Estimates for ideal, clean interfaces

Q: What does ML-predicted r²SCAN+rVV10 give for Sn-terminated calcium stannate (010) covered by rhenium(0001) (remark: this method failed a lab check: a work of adhesion's change between two substrates)?
A: The reversible work per unit area to separate the interface into two free surfaces is 2.59 J/m².

Task: estimate the ML-predicted r²SCAN+rVV10 result for an Ir2Si(001) [Pnma]/iron monosilicide (110) [P213] junction (remark: this method failed a lab check: work of separation).
Answer: work per unit area to separate the interface into two free surfaces 4.03 J/m²

Q: What does ML-predicted r²SCAN+rVV10 give for a tantalum disilicide (0001) [P6422]/palladium(111) [Fm-3m] junction?
A: The work per unit area to separate the interface into two free surfaces is 5.07 J/m².

Q: What does ML-predicted r²SCAN+rVV10 give for a HoRh(100) [Pm-3m]/titanium monosilicide (210) [Pnma] junction?
A: The work per unit area to separate the interface into two free surfaces is 3.82 J/m².

Task: estimate the ML-predicted r²SCAN+rVV10 result for a germanium telluride (110) [Fm-3m]/praseodymium scandate (001) [Pnma] junction.
Answer: work per unit area to separate the interface into two free surfaces 0.96 J/m²

Q: What does ML-predicted r²SCAN+rVV10 give for Fm-3m LiBr(110) on P21/c NdPO4(001)?
A: The work per unit area to separate the interface into two free surfaces is 0.62 J/m².

Task: estimate the ML-predicted r²SCAN+rVV10 result for MoN-terminated molybdenum mononitride (11−20) covered by titanium nitride (001) (remark: this method has passed no lab check, and failed one on pairs that react).
Answer: reversible work per unit area to separate the interface into two free surfaces 3.25 J/m²

Task: estimate the ML-predicted r²SCAN+rVV10 result for a PtSn(10-10) [P63/mmc]/scandium monosulfide (100) [Fm-3m] junction.
Answer: work per unit area to separate the interface into two free surfaces 1.12 J/m²

Q: What does ML-predicted r²SCAN+rVV10 give for a cesium bromide (110) [Pm-3m]/chromium disilicide (10-10) [P6222] junction?
A: The work per unit area to separate the interface into two free surfaces is 1.04 J/m².

Task: estimate the ML-predicted r²SCAN+rVV10 result for a titanium nitride (100) [Fm-3m]/Cu15Si4(100) [I-43d] junction.
Answer: work per unit area to separate the interface into two free surfaces 1.79 J/m²

Q: What does ML-predicted r²SCAN+rVV10 give for an aluminum antimonide (110) [F-43m]/magnesium silicide (110) [Fm-3m] junction?
A: The work per unit area to separate the interface into two free surfaces is 1.61 J/m².

Task: estimate the ML-predicted r²SCAN+rVV10 result for a tantalum nitride (11-20) [P-6m2]/manganese titanate (0001) [R-3] junction (remark: this method failed a lab check: work of separation).
Answer: work per unit area to separate the interface into two free surfaces 2.32 J/m²

Task: estimate the ML-predicted r²SCAN+rVV10 result for a LiGa(110) [Fd-3m]/HoNiSb(110) [F-43m] junction (remark: this method failed a lab check: work of separation).
Answer: work per unit area to separate the interface into two free surfaces 1.95 J/m²

Task: estimate the ML-predicted r²SCAN+rVV10 result for a magnesium(10-10) [P63/mmc]/pentavanadium trisilicide (101) [I4/mcm] junction.
Answer: work per unit area to separate the interface into two free surfaces 2.38 J/m²

Task: estimate the ML-predicted r²SCAN+rVV10 result for Im-3m Nb(110) on P6/mmm NbB2(0001).
Answer: work per unit area to separate the interface into two free surfaces 6.19 J/m²

Task: estimate the ML-predicted r²SCAN+rVV10 result for Ce(001) on Ta-ended Ta2N(10−11) (ε-Fe2N structure) (remark: this method has passed no lab check, and failed one on pairs that react).
Answer: reversible work per unit area to separate the interface into two free surfaces 3.77 J/m²